Note: every value here is a machine-learned estimate of the named method's result; none was calculated or measured. Some random noise has been added.

The surrogate HSE06 binding energy (neutral pair relative to its separate neutral parts, positive if bound) for the Zn-on-Si substitution and a single Sc interstitial in adjacent positions in the SiGe, ordered as zinc blende (the real alloy is random) lattice is 2.2 eV.
For the total vacancy-dopant binding energy of the vacancy-dopant cluster N2SV in Si (Fd-3m) (remark: all defects neutral), surrogate HSE06 yields about 7.58 eV.
The surrogate HSE06 prediction for the neutral complex binding energy of a complex of a substitutional Fe atom and a substitutional Cr atom at nearest-neighbour separation in Si (Fd-3m) is 1.4 eV.
In the case of interstitial N and the Ag_i defect in adjacent positions in the germanium lattice, the pair binding energy (energy of the isolated neutral defects minus that of the neutral pair) from surrogate HSE06 is about 1.55 eV.
This section concerns Cr at a site normally held by Si adjacent to a single Li interstitial in SiGe (F-43m) (remark: all defects neutral), whose pairwise binding energy in surrogate HSE06 is 1.5 eV.
[surrogate HSE06] The defect binding energy (pair and separate parts all uncharged, positive means bound) for Fe substituting for Si immediately neighbouring a single Ag atom replacing Si in SiGe (F-43m) is 0.25 eV.
For the binding energy (neutral pair relative to its separate neutral parts, positive if bound) of the first-neighbour pair formed by one Zn atom in an interstitial position and substitutional vanadium on the Si site in SiGe (F-43m), surrogate HSE06 yields 3.0 eV.
This section concerns a single Cr atom replacing Si as a nearest neighbour of the Cr-on-Si substitution in SiGe, ordered as zinc blende (the real alloy is random), whose pair stabilization energy (energy saved by combining two neutral defects into a neutral complex) in surrogate HSE06 is about 0.4 eV.
What does surrogate HSE06 give for the pair binding energy of a defect pair in SiGe with the C interstitial next to S occupying one Si site (remark: all defects neutral)? 1.81 eV.
Checked the surrogate HSE06 pair stabilization energy (energy saved by combining two neutral defects into a neutral complex) for an interstitial Na atom directly beside a single Cl interstitial in germanium and got 1.1 eV.
Evaluating the defect-pair binding energy (all species neutral, positive for attraction) for the Ta_i defect adjacent to a single H interstitial in SiGe (F-43m) with surrogate HSE06 gives 1.46 eV.
The pair stabilization energy (energy saved by combining two neutral defects into a neutral complex) obtained with surrogate HSE06 for substitutional O on the Si site next to the Se_Si substitutional defect in Si is 2.6 eV.
The surrogate HSE06 result for the total complex binding energy (summed formation energies of the neutral constituents minus that of the neutral cluster) of a vacancy whose nearest neighbours include three Sn and one Sb in silicon is 4.1 eV.
Evaluating the binding energy for the first-neighbour pair formed by an extra Pd atom between lattice sites and the Zr_i defect in SiGe, ordered as zinc blende (the real alloy is random) (remark: all defects neutral) with surrogate HSE06 gives 1.12 eV.
At the surrogate HSE06 level, the neutral-pair binding energy (positive when the pair is more stable than its separate neutral parts) for a pair of adjacent defects in silicon comprising the Co interstitial and the Li-on-Si substitution is 2.5 eV.
For Cr occupying one Si site and the In-on-Si substitution on neighbouring sites in SiGe (F-43m) (remark: all defects neutral), the surrogate HSE06 pairwise binding energy is about 0.5 eV.
Estimated trap binding energy (last interstitial only, all species neutral, positive if trapped) for the defect in silicon made by adding a single W interstitial to a single MgV defect (surrogate HSE06): 2.69 eV.
Based on surrogate HSE06, the neutral-pair binding energy (positive when the pair is more stable than its separate neutral parts) for an extra Al atom between lattice sites in the first coordination shell of one F atom in place of a host Si atom in Si is estimated at about 4.1 eV.
